{"compound": "Ta₄Ni₃Si₂", "space_group": "P6̄2m", "method": "ML-DFT-r2SCAN", "rigidity modulus [GPa]": 97}
{"compound": "Br₂Pt₉In₃", "space_group": "C2/c", "method": "ML-DFT-r2SCAN", "rigidity modulus [GPa]": 30}
{"compound": "BaSr2Zr2Ti2OF3", "space_group": "I4/mmm", "method": "ML-DFT-r2SCAN", "rigidity modulus [GPa]": 41}
{"compound": "AlHS", "space_group": "Pnnm", "method": "ML-r2SCAN+D4", "rigidity modulus [GPa]": 16}
{"compound": "LaCoCuGeAs₂", "space_group": "P1", "method": "ML-r2SCAN+rVV10", "rigidity modulus [GPa]": 54}
{"compound": "Pb₃SrRu₄O₁₄", "space_group": "Pmna", "method": "ML-DFT-r2SCAN", "rigidity modulus [GPa]": 86}
{"compound": "NdMg₂VN₄", "space_group": "P3₁21", "method": "ML-DFT-r2SCAN", "rigidity modulus [GPa]": 68}
{"compound": "Sc2NbC3", "space_group": "P4/nmm", "method": "ML-DFT-r2SCAN", "rigidity modulus [GPa]": 124}
{"compound": "Zr₇B₈N₃", "space_group": "R3̄m", "method": "ML-DFT-r2SCAN", "rigidity modulus [GPa]": 206}
{"compound": "Zr6V8Si2Ge9", "space_group": "P4/nmm", "method": "ML-DFT-PBEsol", "rigidity modulus [GPa]": 100}
{"compound": "SnO(CrO₄)", "space_group": "P4/n", "method": "ML-DFT-r2SCAN", "rigidity modulus [GPa]": 30}
{"compound": "LaPd₄As₂", "space_group": "P4₂/mnm", "method": "ML-DFT-r2SCAN", "rigidity modulus [GPa]": 41}